compound, space group, theory, E_form [eV atom⁻¹]
Mg3RhCu2, P-3m1, ML-DFT-r2SCAN, -0.22
LaZnSiSb, P4/nmm, ML-r2SCAN+rVV10, -0.65
Sc5As4Te, P63/mmc, ML-DFT-r2SCAN, -1.58
Nb8W6O7, P4/mmm, ML-DFT-r2SCAN, -1.36